Estimated by a model fitted to DFT

{"compound": "TiN(100) [Fm-3m] grown on Hf2S(10-12) [P63/mmc]", "method": "ML-r2SCAN+rVV10", "work of separation [J/m²]": 2.12}
{"compound": "HfSi2(010) [Cmcm] grown on PdSe2(001) [Pbca]", "method": "ML-r2SCAN+rVV10", "remark": "this method failed a lab check: work of separation", "work of separation [J/m²]": 1.94}
{"compound": "MgCu2(100) [Fd-3m] grown on CdUO4(010) [Cmmm]", "method": "ML-r2SCAN+rVV10", "remark": "this method failed a lab check: work of separation", "work of separation [J/m²]": 1.73}
{"compound": "Rh(111)/Ca-terminated CaSnO3(010) (orthorhombic perovskite structure) interface", "method": "ML-r2SCAN+rVV10", "remark": "this method failed a lab check: a work of adhesion's change between two substrates", "work of separation [J/m²]": 1.27}
{"compound": "Pm-3m HoTl(100) on P63/mmc La(0001)", "method": "ML-r2SCAN+rVV10", "work of separation [J/m²]": 2.2}
{"compound": "TiSe2(0001) [P-3m1] grown on Ag(111) [Fm-3m]", "method": "ML-r2SCAN+rVV10", "work of separation [J/m²]": 1.05}
{"compound": "Na(110) on HfN(001) (rock salt structure)", "method": "ML-r2SCAN+rVV10", "remark": "this method has passed no lab check, and failed one on pairs that react", "work of separation [J/m²]": 0.81}
{"compound": "LiZn(110) [Fd-3m] grown on Na(110) [Im-3m]", "method": "ML-r2SCAN+rVV10", "work of separation [J/m²]": 0.97}
{"compound": "Pnma SrSnO3(101) on Fm-3m Cs2TeBr6(100)", "method": "ML-r2SCAN+rVV10", "work of separation [J/m²]": 0.28}
{"compound": "RuAl(110) [Pm-3m] grown on PrMg2(100) [Fd-3m]", "method": "ML-r2SCAN+rVV10", "work of separation [J/m²]": 3.03}
{"compound": "K2PtS2(011) [Immm] grown on 4H SiC(10-10)", "method": "ML-r2SCAN+rVV10", "work of separation [J/m²]": 0.79}
{"compound": "Pd(100) [Fm-3m] grown on Sr2NI(10-14) [R-3m]", "method": "ML-r2SCAN+rVV10", "remark": "this method failed a lab check: work of separation", "work of separation [J/m²]": 1.47}
{"compound": "Tm(10-10) [P63/mmc] grown on TbMg(111) [Pm-3m]", "method": "ML-r2SCAN+rVV10", "work of separation [J/m²]": 2.14}
{"compound": "Cu(111) [Fm-3m] grown on PdHg(101) [P4/mmm]", "method": "ML-r2SCAN+rVV10", "work of separation [J/m²]": 2.62}
{"compound": "P42/mnm GeO2(100) on I4/mmm Ba2ZrO4(001)", "method": "ML-r2SCAN+rVV10", "work of separation [J/m²]": 0.61}
{"compound": "YP(100) [Fm-3m] grown on VTc(100) [Pm-3m]", "method": "ML-r2SCAN+rVV10", "work of separation [J/m²]": 2.85}
{"compound": "MgF2(100) [P42/mnm] grown on Ag2GeO3(011) [P212121]", "method": "ML-r2SCAN+rVV10", "work of separation [J/m²]": 0.85}
{"compound": "KMgF3(100) [Pm-3m] grown on LaCuOS(102) [P4/nmm]", "method": "ML-r2SCAN+rVV10", "work of separation [J/m²]": 0.91}
{"compound": "C(0001) [P63/mmc] grown on Ca2PI(10-14) [R-3m]", "method": "ML-r2SCAN+rVV10", "remark": "this method failed a lab check: work of separation", "work of separation [J/m²]": 0.22}
{"compound": "Pm-3m SrTl(111) on P-3m1 La2O3(0001)", "method": "ML-r2SCAN+rVV10", "remark": "this method failed a lab check: work of separation", "work of separation [J/m²]": 0.69}
{"compound": "BiSe2(100) [C2/m] grown on CsCl(100) [Pm-3m]", "method": "ML-r2SCAN+rVV10", "work of separation [J/m²]": 0.3}
{"compound": "Mo3Ge(111) [Pm-3n] grown on GdVO4(100) [I41/amd]", "method": "ML-r2SCAN+rVV10", "remark": "this method failed a lab check: work of separation", "work of separation [J/m²]": 1.73}
{"compound": "P4/mmm TiAl(110) on P-3m1 Ta2C(10-10)", "method": "ML-r2SCAN+rVV10", "work of separation [J/m²]": 5.14}
{"compound": "Ta2C(01-11) [P-3m1] grown on Cr2AlC(10-10) [P63/mmc]", "method": "ML-r2SCAN+rVV10", "work of separation [J/m²]": 2.75}
{"compound": "Ni(001)/Sc2Si2O7(110) (thortveitite structure) interface", "method": "ML-r2SCAN+rVV10", "remark": "this method failed a lab check: a work of adhesion's change between two substrates", "work of separation [J/m²]": 1.21}
{"compound": "Nb(110) [Im-3m] grown on YPd3(110) [Pm-3m]", "method": "ML-r2SCAN+rVV10", "work of separation [J/m²]": 3.95}
{"compound": "CdS(110) [F-43m] grown on AlInP2(100) [P-4m2] [zincblende (110)]", "method": "ML-r2SCAN+rVV10", "work of separation [J/m²]": 1.79}
{"compound": "WB(112) [I41/amd] grown on TbMg(100) [Pm-3m]", "method": "ML-r2SCAN+rVV10", "work of separation [J/m²]": 3.46}
{"compound": "NdHg(110) [Pm-3m] grown on Ag2F(10-10) [P-3m1]", "method": "ML-r2SCAN+rVV10", "work of separation [J/m²]": 2.64}
{"compound": "SrHg(100) [Pm-3m] grown on YNi2(110) [Fd-3m]", "method": "ML-r2SCAN+rVV10", "work of separation [J/m²]": 2.28}
{"compound": "W5Si3(101) [I4/mcm] grown on YB4(110) [P4/mbm]", "method": "ML-r2SCAN+rVV10", "work of separation [J/m²]": 3.82}
{"compound": "W(111) [Pm-3n] grown on Sm(0001) [P63/mmc]", "method": "ML-r2SCAN+rVV10", "work of separation [J/m²]": 3.84}